Surrogate-model predictions

At the ML-estimated r2SCAN+rVV10 level, Be2C(111) [Fm-3m]/CaSO4(001) [Cmcm] shows an interface separation energy of 0.45 J/m2.

According to ML-estimated r2SCAN+rVV10, Cu2GeS3(010) [Cc]/GeS(001) [Pnma] has an interface separation energy of 0.5 J/m2.

According to ML-estimated r2SCAN+rVV10, Pmn21 Ag3PS4(010) on Fm-3m Cs2SnCl6(111) has an interface separation energy of 0.27 J/m2.

According to ML-estimated r2SCAN+rVV10, LuIr2(111) [Fd-3m]/GaN(10-10) [P63mc] (remark: this method failed a lab check: work of separation) has an interface separation energy of 2.78 J/m2.

According to ML-estimated r2SCAN+rVV10, Pbam Ti9Se2(010) on P63/mmc BN(0001) (remark: this method failed a lab check: work of separation) has an interface separation energy of 0.3 J/m2.

According to ML-estimated r2SCAN+rVV10, SnSe(100) [Pnma]/KBiS2(10-14) [R-3m] has an interface separation energy of 0.38 J/m2.

At the ML-estimated r2SCAN+rVV10 level, PtAl(111) [P213]/YB4(100) [P4/mbm] shows an interface separation energy of 3.32 J/m2.

According to ML-estimated r2SCAN+rVV10, Ti2Se(010) [Pnnm]/La2O3(0001) [P-3m1] (remark: this method failed a lab check: work of separation) has an interface separation energy of 1.91 J/m2.

According to ML-estimated r2SCAN+rVV10, WS2(0001) [P63/mmc]/MgI2(0001) [P-3m1] has an interface separation energy of 0.24 J/m2.

At the ML-estimated r2SCAN+rVV10 level, Pt2Ge3(201) [Pnma]/ScAlN2(010) [Pmc21] [wurtzite (10-10)] (remark: this method failed a lab check: work of separation) shows an interface separation energy of 2.39 J/m2.

At the ML-estimated r2SCAN+rVV10 level, Ta2Si(101) [I4/mcm]/FePt(101) [P4/mmm] shows an interface separation energy of 3.89 J/m2.

At the ML-estimated r2SCAN+rVV10 level, I4/mmm VNi3(101) on F-43m YNiSb(110) (remark: this method failed a lab check: work of separation) shows an interface separation energy of 3.36 J/m2.

According to ML-estimated r2SCAN+rVV10, ScRh3(100) [Pm-3m]/MnPt(101) [P4/mmm] has an interface separation energy of 4.21 J/m2.

According to ML-estimated r2SCAN+rVV10, Yb(110) [Fm-3m]/Nb3B2(100) [P4/mbm] has an interface separation energy of 2.22 J/m2.

According to ML-estimated r2SCAN+rVV10, NbSi2(0001) [P6222]/TaS2(0001) [P63/mmc] has an interface separation energy of 1.45 J/m2.

According to ML-estimated r2SCAN+rVV10, P4/mmm PdHg(110) on I4/mmm NbPd3(112) has an interface separation energy of 2.91 J/m2.

According to ML-estimated r2SCAN+rVV10, Ni3Si(111) [Pm-3m]/GaAsO4(0001) [P3121] (remark: this method failed a lab check: work of separation) has an interface separation energy of 1.66 J/m2.

According to ML-estimated r2SCAN+rVV10, CoSi2(110) [Fm-3m]/InGaSb2(112) [P-4m2] [zincblende (110)] (remark: this method failed a lab check: work of separation) has an interface separation energy of 1.55 J/m2.

At the ML-estimated r2SCAN+rVV10 level, IrO2(101) [P42/mnm]/Y2Si2O7(010) [C2/m] (remark: this method failed a lab check: work of separation) shows an interface separation energy of 1.24 J/m2.

According to ML-estimated r2SCAN+rVV10, NiGe(001) [Pnma]/Al2O3(01-12) [R-3c] (remark: this method failed a lab check: work of separation) has an interface separation energy of 0.83 J/m2.

At the ML-estimated r2SCAN+rVV10 level, Mg2Ge(111) [Fm-3m]/La3TaO7(110) [Cmcm] shows an interface separation energy of 1.21 J/m2.

According to ML-estimated r2SCAN+rVV10, AlN(0001)A [P63mc]/V2O5(001) [P21/m] has an interface separation energy of 1.3 J/m2.

At the ML-estimated r2SCAN+rVV10 level, P63mc BeO(11-20) on Fm-3m GeTe(111) shows an interface separation energy of 0.3 J/m2.

At the ML-estimated r2SCAN+rVV10 level, In(001) [I4/mmm]/TaP(001) [I41md] shows an interface separation energy of 3.28 J/m2.

According to ML-estimated r2SCAN+rVV10, Zr3AlN(001) [Cmcm]/InGaO3(0001) [P63/mmc] (remark: this method failed a lab check: work of separation) has an interface separation energy of 3.66 J/m2.

At the ML-estimated r2SCAN+rVV10 level, Mg3Sb2(10-11) [P-3m1]/BiSe2(10-1) [C2/m] shows an interface separation energy of 0.77 J/m2.

At the ML-estimated r2SCAN+rVV10 level, B6O(01-12) [R-3m]/AlGa3N4(010) [Cm] [wurtzite (11-20)] shows an interface separation energy of 3.14 J/m2.

According to ML-estimated r2SCAN+rVV10, Co(0001) on zircon-structured HfSiO4(100) (remark: this method failed a lab check: a work of adhesion's change between two substrates) has a work of interfacial separation per unit area of 0.94 J/m2.

According to ML-estimated r2SCAN+rVV10, CoSi2(110) [Fm-3m]/RbPrSe2(10-14) [R-3m] (remark: this method failed a lab check: work of separation) has an interface separation energy of 0.88 J/m2.

According to ML-estimated r2SCAN+rVV10, NbIr3(111) [Pm-3m]/Co(111) [Fm-3m] has an interface separation energy of 4.64 J/m2.

According to ML-estimated r2SCAN+rVV10, CuInSe2(101) [I-42d]/K3AuO(110) [Pm-3m] has an interface separation energy of 0.45 J/m2.

According to ML-estimated r2SCAN+rVV10, RuAs2(010) [Pnnm]/KErTe2(10-14) [R-3m] has an interface separation energy of 0.58 J/m2.